Machine-learning estimates for materials that may not exist (not calculations):

With ML-DFT-r2SCAN, we obtain for LaIn5Al (P4/mmm) a permittivity at 633 nm (ε2) of 19.0.

With ML-DFT-r2SCAN, we obtain for Pt2InSbSe2 (C2) a permittivity at 633 nm (ε2) of 19.0.

With ML-DFT-r2SCAN, we obtain for Pd3Al2 (P4_132) a permittivity at 633 nm (ε2) of 15.2.

Calculations on Ti9Cu4Mo3Pd8 (Cm) with ML-DFT-r2SCAN yield a permittivity at 633 nm (ε2) of 27.2.

Calculations on YGa2Al5 (I4/mmm) with ML-DFT-r2SCAN yield a permittivity at 633 nm (ε2) of 34.4.

With ML-r2SCAN+rVV10, we obtain for La5TcSn2 (C2/m) a permittivity at 633 nm (ε2) of 21.2.

Calculations on La6Y2Am3CdO3 (P4/mmm) with ML-DFT-r2SCAN yield a permittivity at 633 nm (ε2) of 18.0.

Calculations on YbNbGe (P6_3/mmc) with ML-DFT-r2SCAN yield a permittivity at 633 nm (ε2) of 20.5.

With ML-DFT-r2SCAN, we obtain for BaLa3AlZn3Ga5 (P3m1) a permittivity at 633 nm (ε2) of 25.0.

Calculations on Rh3Ti (P6_3/mmc) with ML-DFT-r2SCAN yield a permittivity at 633 nm (ε2) of 42.3.

Calculations on Mg3PtAg2 (P-3m1) with ML-DFT-r2SCAN yield a permittivity at 633 nm (ε2) of 10.8.

With ML-DFT-r2SCAN, we obtain for EuPt4In (F-43m) a permittivity at 633 nm (ε2) of 25.3.